To the reader: each result here is what a machine-learned model estimates the named functional would give, not a calculation or measurement. Some random noise has been added.

The ML-estimated hybrid DFT (HSE06) functional places the E_b for neutral pair from neutral constituents (positive means attraction) for Mo on W's site next to Si on Se's site in 2H-WSe2 (P63/mmc) at 0.58 eV.
For a Cu interstitial defect next to a Re substitutional in Si, the complex binding energy for neutral defects (energy released on pairing) at the ML-estimated hybrid DFT (HSE06) level of theory is 2.0 eV.
In the ML-estimated r²SCAN+rVV10 description of Sn (100) on ZrN (110) with B at 6.2 atoms per nm² between them (remark: this method has passed no lab check, and failed one on pairs that react), the film-substrate work of separation (including relaxation, with the impurity remaining on the surface where it is more stable) is about 1.9 J m-2.
The ML-estimated hybrid DFT (HSE06) pairing energy (energy cost of separating the pair) for neutral pair from neutral constituents for a Hf–Cu defect pair (Hf$_{i}$–Cu$_{i}$) in zinc blende GaAs is 0.56 eV.
